{"formula": "rhombohedral LiCoO₂(0001)/trigonal SnS₂(0001)", "xc": "ML-r²SCAN+rVV10 with HSE06 band edges", "valence offset (film less substrate) [eV]": 0.46}
{"formula": "1L SnS₂ supported on Mg(101̄0)", "xc": "ML-r²SCAN+rVV10", "unrelaxed work of separation [J/m²]": 7.20}
{"formula": "double-layer V₂AgF₁₂", "xc": "ML-r²SCAN+rVV10", "remark": "this method failed a lab check", "work of separation [J/m²]": 0.259}
{"formula": "Ga₄GeSe₄", "sg": "I4̄, tetragonal", "case": "300 K", "xc": "ML-r2SCAN", "isotopically pure lattice thermal conductivity [W/(m K)]": 8.7}
{"formula": "Sc2HfZn2", "sg": "Cmcm", "xc": "ML-r2SCAN", "plasma frequency [eV]": 2.80}
{"formula": "AgCa₄LiAs₂S₂", "sg": "Pmmn, orthorhombic", "case": "V(S)[0] center, S-rich growth conditions", "xc": "ML-HSE06", "formation energy [eV]": 4.98}
{"formula": "Au₂K₂P₂Se₆", "sg": "C2/m, monoclinic", "xc": "ML-HSE06", "electronic permittivity": 5.71}
{"formula": "amorphous Ti57Si28Zn15 oxide", "xc": "ML-r²SCAN+rVV10", "remark": "a learned potential made the glass", "Young's modulus [GPa]": 95}
{"formula": "1L Bi₂Se₃ supported on Sb(0001)", "xc": "ML-r²SCAN+rVV10", "unrelaxed work of separation [J/m²]": 0.29}
{"formula": "largely disordered Cu₃Ba in contact with amorphous ZrO₂, interfacial oxygen 2 nm⁻²", "xc": "ML-r2SCAN", "remark": "a learned potential made the glass", "unrelaxed work of separation [J/m²]": 2.57}
{"formula": "Pb4ZrTi3O12", "sg": "I4mm", "case": "Pb migration by the vacancy mechanism, charge: 2, path: the easiest", "xc": "ML-HSE06 on a learned potential's paths", "migration barrier [eV]": 2.78}
{"formula": "Ga₂Te₅ (401) surface", "sg": "C2/m, monoclinic", "case": "from the bulk band edges", "xc": "ML-HSE06", "ionization potential [eV]": 5.16}
{"formula": "melt-quenched amorphous In₀.₅₅Zn₀.₁₈Mg₀.₁₄Si₀.₁₃O₁.₄₀₅", "xc": "ML-r²SCAN+rVV10", "remark": "a learned potential made the glass", "density [g/cm³]": 5.69}
{"formula": "1L GaS supported on TaC(100)", "xc": "ML-r²SCAN+rVV10 with HSE06 band edges", "remark": "this method failed a lab check", "electron barrier [eV]": 0.30}
{"formula": "melt-quenched amorphous Si₀.₂₁Te₀.₁₄Se₀.₅S₀.₁₅", "xc": "ML-r²SCAN with HSE06's shift", "remark": "a learned potential made the glass; this method failed a lab check", "predicted Tauc gap [eV]": 1.39}
{"formula": "NiMoTi₂ (331) surface", "sg": "Fm3̄m, cubic", "xc": "an ML model of the study of adsorption in HSE06+D4 (starting from r²SCAN's structures)", "adsorption energy of H by HSE06+D4 [eV]": -1.25}
{"formula": "In₀.₅Ga₀.₅As₀.₅Sb₀.₅/AlGaSb (Al content 56.25%) heterojunction, coherently strained to (001)-oriented InAs₀.₈₁₂₅P₀.₁₈₇₅", "xc": "ML-HSE06 with spin–orbit coupling", "remark": "this method failed a lab check", "electron barrier from the first layer into the second [eV]": 0.88}
{"formula": "double-layer Ca₂CdO₂Br₂", "xc": "ML-r²SCAN+rVV10", "remark": "this method failed a lab check", "work of separation [J/m²]": 0.291}
{"formula": "WSr₂O₅ (001) surface", "sg": "Pnma, orthorhombic", "xc": "ML-r²SCAN+U", "ionization potential [eV]": 4.38}
{"formula": "Im-3m Na(110) on Pnma Sb2Se3(100)", "xc": "ML-r²SCAN+rVV10 with HSE06 band edges", "remark": "this method failed a lab check", "electron barrier [eV]": 0.08}
{"formula": "Sc4Ti2Sb", "sg": "I-42d", "xc": "ML-r2SCAN", "predicted band gap [eV]": 0.00}
{"formula": "CuHfW3O12", "sg": "P213", "case": "(100) surface", "xc": "an ML model of the study of adsorption in HSE06+D4 (starting from r²SCAN's structures)", "adsorption energy of CH3 by HSE06+D4 [eV]": 0.11}
{"formula": "MnZn₄S₅", "sg": "I4̄, tetragonal", "xc": "ML-HSE06", "electronic permittivity": 5.15}
{"formula": "Sn₂InIr₂RhY₃", "sg": "Amm2, orthorhombic", "xc": "ML-r2SCAN", "shear modulus [GPa]": 39.9}